Rough figures, taken from calculations and perturbed at random

approximate hybrid DFT (HSE06) run on La2O3 (lanthanum oxide) [P-3m1], Co_i migration, hexagonal, +1 charge state, unpaired electrons: 2 finished: 2D migration barrier in the (0 0 1) plane = 0.66 eV